Compound, Symmetry, Case, Method, Remark, Result
La2Hf2O7(110) (Fd-3m) on top of Ti6O(0001) (P-31c), -, -, ML-r²SCAN+rVV10, this method failed a lab check, interfacial work of separation 1.9 J m-2
Re-doped Al at 850 K, -, -, ML-DFT-r2SCAN, -, free energy of grain boundary segregation -0.3 eV
monoclinic RuAc2LiO6, "C2/m, monoclinic", "neutral O vacancy (V_O), O-rich regime", ML-DFT-r2SCAN, -, formation energy 3.9 eV
rhombohedral Ca3SrSe2S2(01-15) surface, "R3, rhombohedral", -, ML-r²SCAN+rVV10, -, valence band maximum below the vacuum level 4.9 eV